Machine-learning estimates for real and hypothetical materials.

We ran ML-r2SCAN on Ac3NaPt8 (R3m) and found that its minimum plasma frequency is 3.43 eV.